# A fitted model's guesses for real and hypothetical materials

1. Ba2BeMg3P4 (02-21) (P-3m1, no. 164): ML-RPBE adsorption energy of CO calculated with the RPBE functional -0.36 eV
2. Cd(HF)(AsF6)2 (P21/c, no. 14), In-on-Cd substitution: ML-r2SCAN with HSE06 band edges (remark: further charges may be stable) donor level (0/+1) above Ev 5.64 eV
3. CrScWO6 (P-31c, no. 163): ML-r2SCAN+U electron effective mass 1.80 m₀
4. K0.5Ag0.5TaO3/Rb0.5Ag0.5Nb0.75Sb0.25O3 on a (001) AgNbO3 substrate: an ML model of a dielectric-dependent hybrid with spin–orbit coupling (remark: this method failed a lab check) VBO (K0.5Ag0.5TaO3 − Rb0.5Ag0.5Nb0.75Sb0.25O3) 0.03 eV
5. Ra2InTaO6 (Fm-3m, no. 225): ML-DFT (r2SCAN) formation enthalpy -2.90 eV atom⁻¹
6. Sr3TeS2 (P-3m1, no. 164): ML-DFT (r2SCAN) ε∞ (r2SCAN) 4.71
7. In0.25Ga0.75As/GaAs0.6875P0.3125 on GaAs0.5625Sb0.4375(110): ML-HSE06 with spin–orbit coupling (remark: this method failed a lab check) CBO (GaAs0.6875P0.3125 − In0.25Ga0.75As) 0.16 eV
8. amorphous Hf55C29N13H3 at 2.817 g/cm³: ML-DFT (r2SCAN) (remark: a learned potential made the glass) static relative permittivity εr 16.4
9. Sc2Cr2MoS2F7 (Ima2, no. 46): ML-r2SCAN0 optical dielectric constant 4.24
10. GdAl5Sr (01-15) (R-3, no. 148): ML-DFT (r2SCAN) vacuum work function 3.52 eV
11. ZnSiF6 (Fm-3m, no. 225): ML-hybrid DFT (HSE06) optical dielectric constant 1.94
12. In0.4375Ga0.5625As0.9375Sb0.0625/GaAsSb (43.75% Sb) on a (001) GaP substrate: ML-HSE06 with spin–orbit coupling (remark: this method failed a lab check) CBO (GaAs0.5625Sb0.4375 − In0.4375Ga0.5625As0.9375Sb0.0625) 0.33 eV
13. FeTeO4 (100) (P21/c, no. 14): ML-RPBE adsorption energy of CO calculated with the RPBE functional -0.41 eV
14. TiCoZnGa (Pmmm, no. 47): ML-DFT (r2SCAN) free-carrier plasma frequency 2.83 eV
15. Al2SiTe (111) (Pna21, no. 33), from the bulk band edges: ML-hybrid DFT (HSE06) ionization potential 5.18 eV
16. Pt3Tl/SiO2 stack: ML-DFT (r2SCAN) (remark: a learned potential made the glass; this method failed a lab check) effective work function of the metal on the dielectric 4.31 eV